A fitted model's guesses for materials that may not exist.

| Crystal | Space group | Case | Functional | Frequency below which heat is carried (90%) [cm-1] |
|---|---|---|---|---|
| As3 Ga5 S3 | #25 | at a temperature of 300 K | ML-r2SCAN+rVV10 | 100 |